crystal	space group	system	functional	remark	result
1L WSSe (S side down) on a TaC(100) electrode	-	-	ML-r2SCAN+rVV10 with HSE06 band edges	this method failed a lab check	n-SBH 0.2 eV
P63/mmc NbSe2(0001) on Pmc21 AlInN2(010) [wurtzite (10-10)]	-	-	ML-r2SCAN+rVV10 with HSE06 band edges	this method failed a lab check	n-SBH 1.5 eV
Y2MnO4	No. 142	interstitial Y diffusion, ion charge: 2, path: the easiest	ML-r2SCAN+U on a learned potential's paths	-	activation energy for migration 1.5 eV
B2W9C4	No. 14	-	ML-r2SCAN	-	room-temperature resistivity 64 micro-ohm cm